Estimates for ideal, clean interfaces

{"compound": "tetragonal TiAl(101) on a MAX-phase Ti₂GaN(0001) substrate", "method": "ML-estimated r²SCAN+rVV10", "ideal work of separation [J m⁻²]": 4.2}